formula  symmetry  functional  remark  highest optical phonon frequency at Γ [cm^-1]
magnesium orthogermanate (Mg₂GeO₄)  I4̄2d  ML-r2SCANh  without LO-TO splitting  804
CuMg₃O₉P₂  C2/m  ML-r²SCAN  without LO-TO splitting  1163